Estimates for ideal, clean interfaces

Formula & Functional & Remark & Work of separation [J m-2] \\
\hline
Fm-3m Fe3Al(100) on Pnma SrCaSi(001) & ML-predicted r2SCAN+rVV10 & this method failed a lab check: work of separation & 1.83 \\
P63/mmc RhTe(10-10) on Ama2 Sr2SnS4(010) & ML-predicted r2SCAN+rVV10 & this method failed a lab check: work of separation & 0.58 \\
PtSe$_2$(0001) on hexagonal ZnS(0001)A & ML-predicted r2SCAN+rVV10 & this method failed a lab check: work of separation & 0.26 \\
V$_3$Sb(100) on ThCu$_2$P$_2$(0001) & ML-predicted r2SCAN+rVV10 & this method failed a lab check: work of separation & 2.53 \\